Estimated by a model fitted to DFT

Q: What does ML-predicted HSE06 give for N substituting for O paired with the N-on-O substitution at nearest-neighbour distance in monoclinic HfO2 (remark: shallow levels aren't counted)?
A: The ε(+1/-2) − E_V is 2.59 eV.

Task: estimate the ML-estimated HSE06 result for the Li interstitial and a single Be interstitial on neighbouring sites in litharge-type SnO (remark: shallow levels aren't counted).
Answer: +3/+1 level relative to the VBM 0.55 eV

Task: estimate the estimated HSE06 result for the first-neighbour pair formed by the H interstitial and substitutional Se on the N site in wurtzite GaN (remark: shallow levels aren't counted).
Answer: ε(+2/0) above the valence band maximum 2.15 eV

Task: estimate the ML-estimated HSE06 result for a missing indium atom beside phosphorus replacing an oxygen atom in bixbyite In2O3 (remark: shallow levels aren't counted).
Answer: +4/+2 level, VBM-referenced 1.72 eV

Task: estimate the ML-estimated HSE06 result for Ga substituting for As paired with Sr substituting for Ga in zinc-blende GaAs (remark: shallow levels aren't counted).
Answer: 0/-1 thermodynamic level (from VBM) 0.52 eV

Q: What does ML-HSE06 give for the Ca_Si-F_i pair in α-quartz SiO2 [P3221] (remark: shallow levels aren't counted)?
A: The +1/0 thermodynamic level (from VBM) is 1.43 eV.

Q: What does ML-predicted HSE06 give for the nearest-neighbour pair of B at a site normally held by Zr and N at a site normally held by O in monoclinic ZrO2 (remark: shallow levels aren't counted)?
A: The transition level for +6/+4 relative to the VBM is 0.71 eV.

Q: What does surrogate HSE06 give for substitutional Re on the Mg sublattice next to a N_i interstitial in B1 MgO (remark: shallow levels aren't counted)?
A: The ε(+1/0) − E_V is 4.19 eV.

Task: estimate the ML-HSE06 result for the Sn-on-Si substitution and the Fe interstitial on neighbouring sites in diamond cubic Si [Fd-3m] (remark: shallow levels aren't counted).
Answer: energy of the +1/0 transition above the valence band top 0.79 eV

Task: estimate the ML-HSE06 result for the 1NN complex of W substituting for Ge with one As atom in place of a host Ge atom in rutile GeO2 [P42/mnm] (remark: shallow levels aren't counted).
Answer: E(+3/+2) − E_VBM 2.22 eV

Task: estimate the ML-predicted HSE06 result for the nearest-neighbour pair of the F interstitial and Au occupying one Si site in 4H-SiC (remark: shallow levels aren't counted).
Answer: ε(-1/-2) − E_V 1.63 eV

Task: estimate the ML-estimated HSE06 result for the Cr_i defect in the first coordination shell of Mg substituting for Al in α-Al2O3 (remark: shallow levels aren't counted).
Answer: energy of the +3/+2 transition above the valence band top 0 eV

Q: What does ML-HSE06 give for the 1NN complex of a single Y atom replacing Al with Sc occupying one Al site in wurtzite AlN (remark: shallow levels aren't counted)?
A: The location of ε(+1/0) above the valence band edge is 0.17 eV.

Task: estimate the surrogate HSE06 result for niobium substituting for tungsten beside aluminum on the tungsten site in 2H-WSe2 (remark: shallow levels aren't counted).
Answer: -1/-2 level relative to the VBM 0.71 eV

Q: What does surrogate HSE06 give for one As atom in place of a host Si atom paired with Ba at a site normally held by Si at nearest-neighbour distance in orthorhombic Si2N2O (remark: shallow levels aren't counted)?
A: The transition level above valence band (0/-1) is 2.1 eV.

Task: estimate the ML-predicted HSE06 result for F on N's site next to Y on B's site in bulk hexagonal BN (remark: shallow levels aren't counted).
Answer: 0/-1 charge-state transition energy above the VBM 4.72 eV